Learned estimates of DFT results for known or invented materials (not calculations)

ML-r2SCAN gives Cu9Mg2Rh5Si5Zn (space group No. 25) a ρ × λ (best axis) of 11.3 ×10⁻¹⁶ Ω m². ML-r2SCAN predicts that V10P6N (space group P-31m) has a ρ × λ (best axis) of 15.9 ×10⁻¹⁶ Ω m². ML-r2SCAN gives Ge3Nb15Sb4Sn2 (space group No. 12) a ρ × λ (best axis) of 21.5 ×10⁻¹⁶ Ω m². ML-r2SCAN predicts that LaAgIr (space group P-62m) has a ρ × λ (best axis) of 20.9 ×10⁻¹⁶ Ω m².